TaNbN2 [R-3m], (10-14) surface by ML-RPBE → DFT-RPBE adsorption energy E_ads of O -1.09 eV